| Formula | Space group | Case | Functional | Remark | Result |
|---|---|---|---|---|---|
| Mg4Po3Se | Cm | - | ML-r²SCAN | - | ε∞ (r2SCAN) 5.74 |
| P63/mmc Zn(0001) on P-43n Ag3PO4(100) | - | - | ML-r2SCAN+rVV10 with HSE06 band edges | this method failed a lab check | n-type SBH 0.37 eV |
| ordered Cd0.8Mg0.2Te | I-4 | at 300 K | ML-r2SCAN+rVV10 | - | lattice thermal conductivity κ_pure of isotopically pure material 3.9 W/(m·K) |
| (001)-oriented Cu2SnTe2 surface | Pnma | from the bulk band edges | ML-r2SCAN+rVV10 | - | ionisation energy 4.37 eV |
| BeRb4Sb2 | R-3m | neutral vacant Sb site, Sb-rich | ML-r²SCAN | - | E_form 3.24 eV |
| In2Ba3O6 | I4/mmm | O vacancy hopping, ion charge: -2, path: the easiest | ML-HSE06 on a learned potential's paths | - | activation energy for migration 0.55 eV |
| (010)-oriented SrBa2H6 surface | P2/c | - | ML-PBEsol | - | γ_surf 0.41 J m⁻² |
| Ta2O5 | C2/c | substitutional W impurity at the Ta site, in the growth that favours it most | ML-r2SCAN with HSE06 band edges | further charges may be stable | formation energy for EF in the middle of the band gap -0.41 eV |
| a-As47Ge25Se22S6 | - | - | ML-r2SCAN+D3 | a learned potential made the glass | ΔEf 0.00 eV atom⁻¹ |
| AgTmTe2 | P-421m | - | ML-r2SCAN+rVV10 | - | elastic shear modulus 24.8 GPa |
| TiO2(101) (I41/amd)/K2SO4(100) heterointerface | - | - | ML-r2SCAN+rVV10 with HSE06 band edges | - | ΔEv (TiO2 relative to K2SO4) -0.18 eV |
| V2PS3I | P3m1 | - | ML-r2SCAN+D4 | - | estimated electronic band gap 0.39 eV |